Neural-network predictions

* Ca2Re2I3Cl9 [P-31c]: ML-HSE06 predicted Eg 2.51 eV
* Al1 Hf2 Nb1 [Cmcm]: ML-r²SCAN B0 128 GPa
* LaIr₂/Ge(110) interface: ML-r²SCAN interfacial energy per unit area (γ_int) 0.11 J/m2
* B31 rhodium germanide: ML-PBEsol bulk resistivity at room temperature 40.4 μΩ-cm
* amorphous Sn71Si13Ga9Zn7 oxide: ML-r²SCAN+rVV10 (remark: a learned potential made the glass) mass density ρm 5.89 g/cm3
* a-SiO₂/a-HfO₂ interface with Nb–Sn oxide interlayer (cation ratio 50:50): ML-r²SCAN (remark: a learned potential made the glass; this method failed a lab check; the HfO2 is largely crystalline) threshold voltage shift ΔVth -0.159 V
* MgNi5As4 [P41]: ML-r²SCAN+rVV10 B0 134 GPa
* a-HoO₁.₂₉N₀.₁₄/Si: ML-r²SCAN with hybrid band edges (remark: a learned potential made the glass; this method failed a lab check; 4f levels left out) conduction-band offset (insulator minus the semiconductor) 1.41 eV
* Ca2 Hf1 O4 [C2/m]: ML-HSE06 predicted Eg 5.02 eV
* Al6 Na8 Sb10 Sr5 [R3̄m]: ML-r²SCAN+rVV10 formation enthalpy -0.70 eV per atom
* Er1 Ga1 Rh1 [Pnma]: ML-r²SCAN B0 122 GPa
* Ca6 Ce2 O12 Pb1 [Pbam]: ML-r²SCAN B0 110 GPa
* BiSb [P4/mmm]: ML-HSE06 predicted Eg 0.00 eV
* Al5Se2O11Br5 [P-1]: ML-r²SCAN+D4 formation enthalpy -1.97 eV per atom
* Te4 Ti3 [R3̄m], (101̄1) face: ML-r²SCAN vacuum work function 4.60 eV
* Ru2Fe5Al [I4/mmm], neutral Fe vacancy, Fe-rich: ML-r²SCAN E_form 1.61 eV
* K1 Nd1 S2 [R3̄m], F substituting for S: ML-r²SCAN+rVV10 with HSE06 band edges (remark: further charges may be stable; 4f levels left out) trap level Et − Ev (+1/0) 3.06 eV
* amorphous Ge45Hf20Ba18Si17 oxynitride with 29% N: ML-r²SCAN with HSE06's shift (remark: a learned potential made the glass; this method failed a lab check) predicted band gap energy by the Tauc method 3.96 eV
* B1 Be5 N1 O5 [P1], neutral B vacancy defect, B-rich chemical potentials: ML-r²SCAN E_form 8.85 eV
* Sr₀.₅Pb₀.₅Sn₀.₇₅Ti₀.₂₅O₃/LaₓY₁₋ₓScO₃ (x = 0.5) heterojunction, coherently strained to (001)-oriented KNbO₃: an ML model of a dielectric-dependent hybrid + spin-orbit coupling (remark: this method failed a lab check) conduction-band offset (second layer minus the first layer) 1.74 eV
* Cs1 Nd1 O8 W2 [C2/c]: ML-r²SCAN me* 3.8 m₀
* InP₁₋ₓSbₓ (x = 0.375)/AlₓGa₁₋ₓSb (x = 0.6875) heterojunction, coherently strained to (001)-oriented InP: ML-HSE06 + spin-orbit coupling (remark: this method failed a lab check) conduction-band offset (second layer minus the first layer) 0.62 eV
* 1L-α-In₂Se₃ (octahedral In down) contacted by Ag(111): ML-r²SCAN+rVV10 with HSE06 band edges (remark: this method failed a lab check) electron barrier height -0.55 eV
* Sn3VO5 [P1], V vacancy: ML-HSE06 (remark: further charges may be stable) trap level Et − Ev (0/-1) 0.42 eV
* In₀.₁₈₇₅Al₀.₁₂₅Ga₀.₆₈₇₅As/HgₓMg₁₋ₓS (x = 0.1875) heterojunction, coherently strained to (110)-oriented InP: ML-HSE06 + spin-orbit coupling (remark: this method failed a lab check) conduction-band offset (second layer minus the first layer) 0.30 eV
* Gd3 Ir10 La2 [P6̄2m], (101̄0) face: ML-r²SCAN vacuum work function 3.21 eV
* MgTiO₃(0001) (ilmenite type) with a Cr(110) overlayer: ML-r²SCAN+rVV10 with HSE06 band edges electron barrier height 0.70 eV
* Cu2 Mn3 O8 [C2/m], evaluated at temperature T = 300 K: ML-r²SCAN+U lattice thermal conductivity κl in the absence of isotopic disorder 15.3 W/m-K
* VOIBrCl [P-1]: ML-r²SCAN+rVV10 mh* 1.53 m₀
* ZrB₂ (zirconium diboride) [P6/mmm], B vacancy (Vac_B) diffusion, path: the easiest: ML-r²SCAN on a learned potential's paths E_mig 2.02 eV
* BaZrₓTi₁₋ₓO₃ (x = 0.25)/YLuO₃ heterojunction, coherently strained to (001)-oriented SrTiO₃: an ML model of a dielectric-dependent hybrid + spin-orbit coupling (remark: this method failed a lab check) valence-band offset (first layer minus the second layer) -0.45 eV
* Nb1 Sc1 Sn2 [Cmcm]: ML-r²SCAN predicted Eg 0.00 eV